# Values estimated by a neural network for real and hypothetical materials (not simulated directly)

Compound & Symmetry & System & Theory & Remark & Result \\
\hline
monoclinic Na$_{3}$LaAs$_{2}$ & Cm & Zr$_{\mathrm{As}}$ center & ML-HSE06 & further charges may be stable & E(0/-) - E$_{VBM}$ 0.99 eV \\
monolayer TiS3 on Cu3Au(111) & - & - & ML-r2SCAN+rVV10 & - & unrelaxed W$_{sep}$ 1.04 J m⁻² \\
amorphous Ga$_{28}$Sb$_{7}$Se$_{47}$S$_{18}$ & - & - & ML-r2SCAN+D3 & a learned potential made the glass & form. energy -0.47 eV/atom \\
NdTb & P63/mmc & - & ML-r2SCAN & - & heat of formation 0.02 eV/atom \\
Sm2CoMnO6 & P21/c & (102) surface & ML-r2SCAN+U & 4f levels left out & VBM depth below vacuum 5.53 eV \\
Zr$_{3}$Au on a gallium arsenide (110) substrate & - & - & ML-r2SCAN & - & interfacial energy γ -0.46 J m⁻² \\
Fm-3m BaF2(110) on Imma Zn2SnO4(010) [spinel (110)] & - & - & ML-r2SCAN+rVV10 with HSE06 band edges & - & valence band discontinuity ΔE$_{v}$ (positive if higher in BaF$_{2}$) -3.12 eV \\
orthorhombic SnAlCrO$_{4}$ & Imma & - & ML-r2SCAN+U & - & electron effective mass m* 0.82 m0 \\